Surrogate-model predictions

{"compound": "HfO2", "space_group": "Pca21", "system": "complex of the S-on-O substitution and the Nb_Hf substitutional defect at nearest-neighbour separation", "method": "surrogate HSE06", "charge-neutral pair binding energy [eV]": 0.53}